{"compound": "Ca2 Ge2 Ni1 Ru1(100)", "space_group": "P-4m2, tetragonal", "method": "ML-r²SCAN", "WF [eV]": 3.35}
{"compound": "Co1 Os1(211)", "space_group": "Pm-3m, cubic", "method": "ML-r²SCAN", "WF [eV]": 4.89}